Crystal; Functional; Remark; Elastic modulus [GPa]
amorphous As48In38Zn14 oxide; ML-r²SCAN+rVV10; a learned potential made the glass; 79